Estimated by a model fitted to DFT

| Compound | Space group | System | Theory | Remark | Result |
|---|---|---|---|---|---|
| HfO2 | Pca21 | substitutional Nb on the Hf site next to substitutional F on the O site | estimated HSE06 | shallow levels aren't counted | energy of the -3/-4 transition above the valence band top 5.74 eV |
| zinc-blende SiC | - | complex of C at a Si site and interstitial Mn | estimated HSE06 | - | complex binding energy, C_Si(0) + Mn_i(+1) → C_Si–Mn_i(+1) 1.9 eV |